compound & symmetry & theory & result \\
\hline
La8NiGa2 & C2/m & ML-DFT-r2SCAN & hyperbolic bandwidth 0.000 eV \\
Be4Cu8Si4Te3Se9S4 & Cm & ML-r²SCANh & predicted fundamental gap including spin–orbit effects 1.80 eV \\
Ra8V7O22 & C2/m & ML-r²SCAN+U & band-gap shift per unit pressure -6 meV/GPa \\
Ti2Nb2MoBr14Cl2 & P-1 & ML-r²SCAN+rVV10 & energy by which FM order is favored over the best competing order -6 meV per magnetic atom \\